# Surrogate-model predictions for materials that may not exist (not simulated directly)

1. Rh in Im-3m, no. 229, (1 1 0) face: ML-r2SCAN r2SCAN-calculated fluorine adsorption energy ΔE_F -0.25 eV
2. cubic Sr2NiMoO6, O vacancy diffusion, ion charge: -2, path: the easiest: ML-r²SCAN+U on a learned potential's paths migration barrier E_m 1.01 eV
3. AlxGa1−xSb (x = 0.25)/InxGa1−xAs (x = 0.5625) heterojunction grown on GaSb(001): ML-HSE06 + spin-orbit coupling (remark: this method failed a lab check) valence band step from In0.5625Ga0.4375As to Al0.25Ga0.75Sb 0.31 eV
4. Tl3BiO4 in Pmn21, no. 31, Cl incorporated on the O sublattice (Cl_{O}): an ML model of the study of a defect (r²SCAN+rVV10, against HSE06's band edges, with one trapped carrier's self-interaction removed) (remark: further charges may be stable) E_form (mid-gap Fermi level, growth conditions favoring the defect) 1.08 eV
5. ZrO2 in Pmn21, no. 31, (0 1 0) face: ML-r2SCAN IP 7.66 eV
6. CeEr3S6 in P42/m, no. 84: ML-r2SCAN bulk modulus 82 GPa
7. LaB6 on N-terminated diamond(001): ML-r2SCAN interface energy 2.52 J/m^2
8. Y2O2(CO3) in Ama2, no. 40: ML-r2SCAN electronic contribution to the dielectric constant 3.51